Calculated results with some random noise added

Task: estimate the approximate HSE06 result for S substituting for O in monoclinic Ga2O3 (remark: S_O(+4) may not be converged; the host may rearrange around S_O(+4)).
Answer: thermodynamic charge transition level (+4/+2) from the valence band 1.05 eV